ML-DFT (r2SCAN) gives Hf2VRuRh (space group I4/mmm) a plasma frequency of 3.49 eV.
ML-DFT (r2SCAN) gives SrYMg₂CoPt₂ (space group Pmm2) a plasma frequency of 2.54 eV.
ML-DFT (r2SCAN) predicts that TiBe₆CuNi₃Rh₂ (space group Cmcm) has a plasma frequency of 3.83 eV.
ML-DFT (r2SCAN) gives Y₅Au₂As (space group I4/mcm) a plasma frequency of 2.09 eV.